Within ML-r2SCAN + spin-orbit coupling, Lu₁₅W₈MoO₄₈ [P1] is found to have a spin splitting of the conduction band of 6.0 meV.

Within ML-r2SCAN+U shifted to the HSE06 gap, Rb₄CrO₄ [P2₁/c] is found to have a long-wavelength limit of the optical refractive index n∞ of 1.74.

Within ML-DFT-r2SCAN, Pd3ZnN [Pm-3m] is found to have a volume-normalized absorption cross section of a small nanosphere in water (700–1350 nm) of 5.64 μm²/μm³.

Within ML-DFT-r2SCAN, Ca₂GaAl₂ [C2/m] is found to have a visible light transmittance of a 10 nm film of 22.6 %.

LaNb3V3InCo6 [P-3] was studied in ML-DFT-r2SCAN, where its cohesion energy equals 4.97 eV per atom.

La₂Zn₅In₃ [Ibam] was studied in ML-DFT-r2SCAN, where its total solar absorptance of an opaque surface equals 40.7 %.

Within ML-DFT-r2SCAN, Sr₂AgGa [P2₁/m] is found to have a reflectance (λ = 650 nm) of 60.1 %.

Within ML-DFT-r2SCAN, Cs₃KNa₂Bi₆O₁₂ [P1̄] is found to have a K of 24 GPa.

Within ML-DFT-r2SCAN, VNiZn2 [P4/mmm] is found to have an imaginary part of the interband dielectric function at 5 eV of 7.57.

Within ML-DFT-r2SCAN, KEuPdO3 [C2/m] is found to have an estimated band gap volume deformation potential of -0.43 eV.

KCdF3 [Pnma] was studied in ML-r2SCAN+rVV10, where its shear-wave speed cs equals 2.16 km s⁻¹.

Within ML-DFT-r2SCAN, In₂C [I4/mmm] is found to have a magnetic moment of 0.000 Bohr magnetons per atom.